Formula	Symmetry	Functional	H adsorption energy (RPBE) [eV]
VPt$_{4}$Sr (100)	C2/m, #12	ML-RPBE	-0.53